Approximate values from a learned model for materials that may not exist (not simulated directly):

According to ML-r2SCAN, Sc6Pd5Au in Immm has a plasmonic quality −ε1/ε2 at 633 nm of 1.0.
At the ML-r2SCAN level, Rb$_3$HSe$_2$O$_8$ (trirubidium hydrogen diselenate) in R3 shows a strongest infrared line's intensity of 3152 km/mol.
According to ML-r2SCAN, YZr$_3$Co$_9$Ag$_2$ in P3m1 has a density of 8.4 g/cm³.
At the ML-r2SCAN level, Ba$_2$FeF$_6$ in Cmce shows a highest polar longitudinal frequency of 478 cm-1.
At the ML-r2SCAN + spin-orbit coupling level, Sn$_{12}$H$_{18}$P$_4$O in P-1 shows a valence spin splitting of 0.0 meV.
According to ML-r2SCAN, GdBi$_2$O$_4$At in P4/mmm has a net magnetic moment of 0.00 μB/atom.
At the ML-r2SCAN+rVV10 shifted to the HSE06 gap level, C$_{13}$H$_{14}$N$_2$O$_6$As in P-1 shows an estimated onset above band gap of 0.07 eV.
At the ML-r2SCAN level, ZnAlNOF$_6$ in P3 shows an electron density of states mass of 25 m_e.